Crystal, Functional, Remark, Ec(AlAs₀.₆₈₇₅Sb₀.₃₁₂₅) - Ec(In₀.₉₃₇₅Ga₀.₀₆₂₅As) [eV]
"In₀.₉₃₇₅Ga₀.₀₆₂₅As/AlAs₀.₆₈₇₅Sb₀.₃₁₂₅ heterojunction, pseudomorphic on GaSb(001)", ML-HSE06 with spin–orbit coupling, this method failed a lab check, 0.96